Surrogate-model predictions for real and hypothetical materials (not first-principles results).

Calculations on the barium gadolinium oxide Ba₃Gd₄O₉ [#155] with ML-r2SCAN0 yield an ε_∞ of 3.60. Calculations on Sc3Si5 on CdSe(000-1) with ML-r²SCAN yield an interfacial energy σ of -0.71 J/m2.